Q: What does ML-r2SCAN+rVV10 give for Fmmm Cs2P3(001) on I4mm Pb2ZrTiO6(110) [perovskite (100)] (remark: this method failed a lab check)?
A: The work of separation per unit area is 0.49 J m⁻².

Q: What does ML-r2SCAN+rVV10 give for ScAlN2(100) [wurtzite (11-20)] deposited on Mo3Si(100) (remark: this method failed a lab check)?
A: The work of separation per unit area is 2.95 J m⁻².

Task: estimate the ML-r2SCAN+rVV10 result for Fe4N(100) deposited on cubic CuI(111)A, lattice match 3 (remark: this method failed a lab check).
Answer: work of separation per unit area 1.54 J m⁻²

Q: What does ML-r2SCAN+rVV10 give for Ta2Se3(10-1) deposited on Rh(100) (remark: this method failed a lab check)?
A: The work of separation per unit area is 1.85 J m⁻².

Task: estimate the ML-r2SCAN+rVV10 result for rhombohedral BaTiO3(11-20) deposited on MoSi2(101) (remark: this method failed a lab check).
Answer: work of separation per unit area 1.58 J m⁻²

Q: What does ML-r2SCAN+rVV10 give for R-3m PtCoO2(01-12) on F-43m GaAs(100), fit 2 (remark: this method failed a lab check)?
A: The work of separation per unit area is 1.38 J m⁻².

Task: estimate the ML-r2SCAN+rVV10 result for YGa2(10-11) deposited on Ta2Se3(10-1) (remark: this method failed a lab check).
Answer: work of separation per unit area 0.91 J m⁻²

Task: estimate the ML-r2SCAN+rVV10 result for P4/nmm BaZrN2(001) on Fm-3m PbS(100), fit 2 (remark: this method failed a lab check).
Answer: work of separation per unit area 0.85 J m⁻²